Crystal	Theory	Remark	Young's modulus [GPa]
amorphous 81.8SiO₂-10.5Y₂O₃-7.7PbO (mol%)	ML-r²SCAN+rVV10	a learned potential made the glass	67
amorphous 52HfO₂-23ZnO-19ZrO₂-6TiO₂ (mol%)	ML-r²SCAN+rVV10	a learned potential made the glass	134
a-W₃₃N₄₀Zr₂₇	ML-r2SCAN	a learned potential made the glass; the modulus is about 15% above a fully relaxed glass's	209
amorphous Al75La18Ti7 oxide	ML-r²SCAN+rVV10	a learned potential made the glass	125
amorphous La57Si33Hf10 oxide	ML-r²SCAN+rVV10	a learned potential made the glass	82
amorphous H94Mg6 oxynitride with 85% N	ML-r²SCAN+rVV10	a learned potential made the glass	59
W₆₇Mo₃₃ metallic glass	ML-r2SCAN	a learned potential made the glass; the modulus is about 15% above a fully relaxed glass's	213
amorphous 79.5SiO₂-12B₂O₃-8.4P₂O₅ (mol%)	ML-r²SCAN+rVV10	a learned potential made the glass	53
amorphous 55.6Al₂O₃-15.4Sc₂O₃-29.1TiO₂ (mol%)	ML-r²SCAN+rVV10	a learned potential made the glass	146
amorphous Sb23Ge6Te51S20	ML-r²SCAN+rVV10	a learned potential made the glass	20.2
amorphous 43.5Al₂O₃-30.4P₂O₅-26.1SiO₂ (mol%)	ML-r²SCAN+rVV10	a learned potential made the glass	78
amorphous 83.7Ta₂O₅-8.7La₂O₃-7.7SiO₂ (mol%)	ML-r²SCAN+rVV10	a learned potential made the glass	87
Fe₈₄B₁₃Hf₃ metallic glass	ML-r2SCAN	a learned potential made the glass; the modulus is about 15% above a fully relaxed glass's	156
amorphous Ga34As13Se53	ML-r²SCAN+rVV10	a learned potential made the glass	34.7
a-Hf₀.₅₄La₀.₃Sc₀.₁₆O₀.₂₆₆N₁.₀₀₂	ML-r²SCAN+rVV10	a learned potential made the glass	119
amorphous Ge24As29Se47	ML-r²SCAN+rVV10	a learned potential made the glass	20.9